- SrY$_2$S$_4$ (No. 62): ML-r²SCAN+rVV10 shifted to the HSE06 gap RI at 589 nm 2.45
- Cu3RhF8 (P1): ML-r²SCAN+U shifted to the HSE06 gap lowest photon energy with direct absorption coefficient α$_{dir}$ ≥ 1 μm⁻¹ 1.43 eV
- NiFe2(SO4)2(OH)2 (P-1): ML-r²SCAN+U phonon free energy F$_{ph}$(50 K) 113.5 meV per atom
- La$_3$Nb$_4$V$_2$ (No. 12): ML-DFT-r2SCAN plasmonic quality factor −ε$_1$/ε$_2$ at 633 nm 0.22